Estimates, from a fitted model

Table. ML-estimated Poisson's ratio σ.
Ag<sub>2</sub>S<sub>0.94</sub>Te<sub>0.06</sub> = 0.42
Ba6Si2IrPt3O10 = 0.31
SiC<sub>1.017</sub>B<sub>0.0057</sub>Ge<sub>0.0133</sub> = 0.16
Y<sub>2</sub>SrAl<sub>2</sub>O<sub>7</sub> = 0.24
Al0.75Co0.25 = 0.23
Zr<sub>0.9</sub>Ce<sub>0.1</sub>N<sub>0.935</sub> = 0.24
Ru<sub>0.75</sub>Ni<sub>0.25</sub> = 0.27
Te<sub>12</sub>S = 0.26
HoScSe = 0.26
(H<sub>3</sub>O)LiWO<sub>4</sub> = 0.29
CrC2 = 0.28
Ca<sub>3</sub>B<sub>2</sub> = 0.26
Si2Hf3C2N2.25As0.75 = 0.23
GeW<sub>3</sub> = 0.28
Sr<sub>3</sub>Ir(CN)<sub>3</sub> = 0.31
Ba3CoC3O3 = 0.33
Nb<sub>0.1</sub>Hf<sub>0.9</sub>Ta<sub>0.94</sub> = 0.35
EuC<sub>3</sub> = 0.28
Nd<sub>2</sub>SrGa<sub>2</sub>O<sub>7</sub> = 0.27
NiGaCo = 0.33
Be<sub>2.98</sub>Y<sub>0.02</sub>Sb<sub>1.5</sub>Bi<sub>0.5</sub> = 0.29
Ni<sub>0.03</sub>Ru<sub>0.97</sub> = 0.25
RbAsO<sub>3</sub> = 0.28
W<sub>2</sub>N = 0.32
Hf<sub>3</sub>GaC = 0.24
Zr3Si0.22Ge0.78C2 = 0.22
AgO<sub>2</sub> = 0.32
Ca2ZnSbN = 0.23
Gd2Dy3Si4Au4 = 0.28
SrZn3O4 = 0.32
TiN<sub>0.98</sub>C<sub>0.02</sub> = 0.23
BeOPd<sub>2</sub>P<sub>2</sub> = 0.32